Surrogate-model predictions

Within estimated r2SCAN+rVV10, hexagonal CdS(10-10) deposited on tetragonal CsN3(110) is found to have a work of separation of 0.12 J/m².

cubic RuAl(100) deposited on tetragonal Ta3B2(100) was studied in estimated r2SCAN+rVV10, where its work of separation equals 6.3 J/m².

Within estimated r2SCAN+rVV10, orthorhombic Pd7Se4(010) deposited on tetragonal TaAs(103) is found to have a work of separation of 1.89 J/m².

rhombohedral AlF3(10-14) deposited on tetragonal SrS2(112) was studied in estimated r2SCAN+rVV10, where its work of separation equals 0.88 J/m².

tetragonal MgH2(110) deposited on cubic PbTe(110) was studied in estimated r2SCAN+rVV10, where its work of separation equals 0.61 J/m².

Within estimated r2SCAN+rVV10, L12 CuAu3(110) deposited on monoclinic BiScO3(010) (remark: this method failed a lab check: work of separation) is found to have a work of separation of 1.24 J/m².

P-6m2 WC(10-11) on P63/mcm Sc5Si3(10-10) was studied in estimated r2SCAN+rVV10, where its work of separation equals 4.21 J/m².

cubic YPd3(110) deposited on cubic MgAg(111) was studied in estimated r2SCAN+rVV10, where its work of separation equals 3.29 J/m².

Pm-3m YZn(110) on Pnma TiSi(110) was studied in estimated r2SCAN+rVV10, where its work of separation equals 2.69 J/m².

Within estimated r2SCAN+rVV10, hexagonal NiSb(0001) deposited on tetragonal CuAu(110) is found to have a work of separation of 2.85 J/m².

Within estimated r2SCAN+rVV10, bcc Nb(110) deposited on rhombohedral NaYS2(10-11) (remark: this method failed a lab check: work of separation) is found to have a work of separation of 1.47 J/m².

Within estimated r2SCAN+rVV10, rhombohedral TlSbTe2(0001) deposited on cubic BP(110) is found to have a work of separation of 0.5 J/m².

hexagonal Sc5Si3(10-10) deposited on MAX-phase Zr2InN(0001) was studied in estimated r2SCAN+rVV10, where its work of separation equals 3.49 J/m².

monoclinic HfZrO4(001) [ferroelectric hafnia (100)] deposited on rhombohedral BaSnF6(10-10) was studied in estimated r2SCAN+rVV10, where its work of separation equals 1.3 J/m².

PbFCl-type CaHBr(001) deposited on hexagonal MgTe(11-20) was studied in estimated r2SCAN+rVV10, where its work of separation equals 0.17 J/m².

Within estimated r2SCAN+rVV10, Fm-3m Cu(100) on Cmcm InPO4(011) (remark: this method failed a lab check: work of separation) is found to have a work of separation of 1.29 J/m².

Sr(111) on Sr2TiO4(001) (K2NiF4 structure) was studied in estimated r2SCAN+rVV10 (remark: this method failed a lab check: a work of adhesion's change between two substrates), where its work of separation equals 0.82 J/m².

Within estimated r2SCAN+rVV10, cubic BP(111)B deposited on 2H-AgAlO2(10-10) is found to have a work of separation of 1.04 J/m².

Within estimated r2SCAN+rVV10, hexagonal Hf5Si3(10-10) deposited on B2 HoRh(110) is found to have a work of separation of 3.32 J/m².

cubic Ca(100) deposited on zircon-type ZrSiO4(110) was studied in estimated r2SCAN+rVV10 (remark: this method failed a lab check: work of separation), where its work of separation equals 1.18 J/m².

Within estimated r2SCAN+rVV10, D03 LaMg3(111) deposited on trigonal HfTe2(0001) is found to have a work of separation of 1.23 J/m².

Within estimated r2SCAN+rVV10, R-3m KNdTe2(10-11) on F-43m GaSb(110) is found to have a work of separation of 0.26 J/m².

wurtzite-type GaN(10−10) covered by Co(0001) was studied in estimated r2SCAN+rVV10 (remark: this method failed its lab check), where its work of separation equals 2.42 J/m².

orthorhombic GeSe(100) deposited on orthorhombic BeSiN2(010) was studied in estimated r2SCAN+rVV10, where its work of separation equals 0.66 J/m².